| Crystal | Theory | Remark | εs |
|---|---|---|---|
| glassy Al₂O₃-MgO (molar ratio 94.2:5.8) | ML-DFT (r2SCAN) | a learned potential made the glass | 8.5 |
| amorphous Ta46Sr32W22 oxide | ML-DFT (r2SCAN) | a learned potential made the glass | 13.1 |